{"compound": "LaSi2C2N", "space_group": "Cmc21", "method": "ML-DD-RSH-CAM", "estimated band gap [eV]": 2.08}
{"compound": "PrCoSb2", "space_group": "I23", "method": "ML-DFT-r2SCAN", "plasma frequency [eV]": 2.32}
{"compound": "MgZnCl4", "space_group": "I41cd", "system": "(001) surface", "method": "ML-DFT-r2SCAN", "ionization potential [eV]": 8.08}
{"compound": "Ba3GdTiS6", "space_group": "R-3c", "system": "for T = 300 K", "method": "ML-r²SCAN+rVV10", "isotopically pure lattice thermal conductivity [W/(m K)]": 2.28}
{"compound": "HfN(100)/single-layer arsenene", "method": "ML-r²SCAN+rVV10 with HSE06 band edges", "remark": "this method failed a lab check", "electron barrier [eV]": 0.44}
{"compound": "CrReB3Mo7Pd", "space_group": "C2/m", "method": "ML-DFT-r2SCAN", "bulk modulus [GPa]": 277}
{"compound": "body-centered cubic W", "system": "Te at infinite dilution", "method": "ML-DFT-r2SCAN", "heat of solution from its element [eV]": 3.34}
{"compound": "Sc3BiO6", "space_group": "P21/c", "system": "(010) surface", "method": "ML-DFT-r2SCAN", "ionization potential [eV]": 5.79}
{"compound": "MnSiF6", "space_group": "Cc", "method": "ML-r²SCAN+U and HSE06", "electronic permittivity": 1.99}
{"compound": "La8Co2S", "space_group": "C2/m", "system": "(001) surface", "method": "ML-r²SCAN+rVV10", "work function [eV]": 2.80}
{"compound": "Sc3Mn2Cr3B6O22", "space_group": "P1", "system": "for T = 300 K", "method": "ML-r²SCAN+U", "isotopically pure lattice thermal conductivity [W/(m K)]": 9.5}
{"compound": "AgZnNiF6", "space_group": "C2/c", "system": "(13-3) surface, from the bulk band edges", "method": "ML-DFT-HSE06", "ionization potential [eV]": 8.44}
{"compound": "Ni5Ir4PtRh3", "space_group": "Pmn21", "method": "ML-DFT-r2SCAN", "plasma frequency [eV]": 3.82}
{"compound": "Ta3Ti9Al6Pd2", "space_group": "P-3m1", "system": "Ta migration by the interstitial mechanism, path: the easiest", "method": "ML-r²SCAN on a learned potential's paths", "migration barrier [eV]": 0.63}
{"compound": "GaN with an a-Pr0.6Nb0.4O1.9 overlayer", "method": "ML-r²SCAN with hybrid band edges", "remark": "a learned potential made the glass; this method failed a lab check; 4f levels left out", "electron barrier [eV]": 1.40}
{"compound": "PdBi2 on a Si(001) substrate", "method": "ML-DFT-r2SCAN", "interface energy [J/m²]": 0.57}
{"compound": "amorphous Mg0.45Al0.39Si0.09Ta0.07Ox", "method": "an ML model of a learned potential", "density [g/cm³]": 3.43}
{"compound": "amorphous Si60Mg30Ta10 oxide", "method": "ML-DFT-r2SCAN", "remark": "a learned potential made the glass", "estimated gap with tail states [eV]": 4.11}
{"compound": "SnB8Mo7W8", "space_group": "Pnma", "method": "ML-r²SCAN+rVV10", "estimated band gap [eV]": 0.00}
{"compound": "MoRu2Cu", "space_group": "Fm-3m", "system": "(311) surface", "method": "ML-DFT-r2SCAN", "work function [eV]": 4.38}
{"compound": "Ca9Pb7O21", "space_group": "R-3c", "method": "ML-DFT-HSE06", "electronic permittivity": 4.38}
{"compound": "DyAl2Si2", "space_group": "P-3m1", "method": "ML-DFT-r2SCAN", "remark": "4f levels left out", "estimated band gap [eV]": 0.00}
{"compound": "monoclinic HgCdO2(100) covered by orthorhombic Rb2S5(001)", "method": "ML-r²SCAN+rVV10", "remark": "this method failed a lab check", "work of separation [J/m²]": 0.44}
{"compound": "Pt3Cu/a-SiO2", "method": "ML-DFT-r2SCAN", "remark": "a learned potential made the glass; this method failed a lab check", "effective work function [eV]": 4.94}